Learned estimates of DFT results for materials that may not exist:

When Hf3GeN (Cmcm) is calculated with ML-r2SCAN+rVV10, the estimated band gap is 0.00 eV.
We ran ML-r2SCAN+rVV10 on a-Hf₀.₃₇Zr₀.₃₇Al₀.₂₆O₁.₁₁₇N₀.₅₀₂ (remark: a learned potential made the glass) and found that its Young's modulus is 156 GPa.